We used a machine-learned model to estimate what the named method would give for every value below; these are not calculations or measurements. Some random noise has been added.

The entry for an extra S atom between lattice sites at the interface between Ir2Si and Si(111) (remark: an idealized interface) records the ML-estimated r2SCAN dopant segregation energy (positive if the dopant prefers the semiconductor interior to every interface site) as -2.3 eV.
The relaxed separation energy per unit area that ML-estimated r2SCAN+rVV10 assigns to a film of Au(001) on Sc2O3(110) (bixbyite structure) with a sheet density of 2.9e14 S atoms per cm² at the interface (remark: this method failed a lab check: a work of adhesion's change between two substrates) is 0.69 J/m².
Going by ML-estimated r2SCAN+rVV10, the interfacial work of separation for the W(110)/Ta-ended TaN(0001) (tungsten carbide structure) stack with 10.3 H atoms per square nanometre between the layers (remark: this method has passed no lab check, and failed one on pairs that react) should be 4.3 J/m².
The total binding energy (neutral cluster relative to all its separate neutral parts, positive if bound) that ML-estimated HSE06 assigns to a vacancy decorated with one Be and two Te on adjacent substitutional sites in germanium is 5.5 eV.
The ML-estimated r2SCAN functional places the best-site segregation energy for one Zn atom in place of a host Si atom at the interface of Li on Si(001) (remark: an idealized interface) at about -2.4 eV.
According to ML-estimated HSE06, the defect-pair binding energy (all species neutral, positive for attraction) for one Sc atom in an interstitial position immediately neighbouring Se at a site normally held by Sb in zinc-blende GaSb equals about 0.3 eV.
For a monovacancy with one Be and one Se substituted in its first shell in silicon, we find the ML-estimated HSE06 total binding energy (energy released on assembling the neutral cluster from isolated neutral defects) to be about 4.74 eV.
The ML-estimated HSE06 result for the cumulative binding energy of a vacancy decorated with two Sn and one Mg on adjacent substitutional sites in germanium (remark: all defects neutral) is about 2.60 eV.
This section concerns Ta at an interstitial site trapped by a cluster of three C substituted next to a vacancy in Si (Fd-3m) (remark: all defects neutral), whose interstitial-to-cluster binding energy in ML-estimated HSE06 is 4.9 eV.
